copper(111) in contact with lead fluoride (110) (fluorite structure) by ML-r2SCAN+rVV10 (remark: this method failed a lab check) → work of separation 0.53 J/m2
calcium(001) in contact with silica(0001) (quartz structure) by ML-r2SCAN+rVV10 (remark: this method failed a lab check) → work of separation 0.19 J/m2
ruthenium aluminide (110) in contact with N-ended molybdenum mononitride (11−20) (δ-MoN structure) by ML-r2SCAN+rVV10 (remark: this method failed a lab check) → work of separation 2.68 J/m2
Pd(001) on Ta-ended TaN(10−12) (tungsten carbide structure) by ML-r2SCAN+rVV10 (remark: this method failed a lab check) → work of separation 4.99 J/m2
lanthanum(001) in contact with Ti-ended pentatitanium trisilicide (10−11) (Mn5Si3 structure) by ML-r2SCAN+rVV10 (remark: this method failed a lab check) → work of separation 2.56 J/m2
ruthenium(0001) in contact with WC-ended ditungsten carbide (110) (ζ-Fe2N structure) by ML-r2SCAN+rVV10 (remark: this method failed a lab check) → work of separation 4.96 J/m2
copper(001) in contact with molybdenum diboride (10−14) (rhombohedral molybdenum diboride structure) by ML-r2SCAN+rVV10 (remark: this method failed a lab check) → work of separation 3.32 J/m2
rhodium(111) in contact with hafnium carbide (001) (rock salt structure) by ML-r2SCAN+rVV10 (remark: this method failed a lab check) → work of separation 3.62 J/m2
titanium aluminide (101) in contact with Pb-ended lead titanate (100) (tetragonal perovskite structure) by ML-r2SCAN+rVV10 (remark: this method failed a lab check) → work of separation 1.13 J/m2
calcium(111) in contact with gallium oxide (11−20) (corundum structure) by ML-r2SCAN+rVV10 (remark: this method failed a lab check) → work of separation 2.66 J/m2
calcium(001) in contact with lanthanum aluminate (10−14) (rhombohedral perovskite structure) by ML-r2SCAN+rVV10 (remark: this method failed a lab check) → work of separation 1.16 J/m2
CoAl(110) on La2O3(0001) (A-type sesquioxide structure) by ML-r2SCAN+rVV10 (remark: this method failed a lab check) → work of separation 1.18 J/m2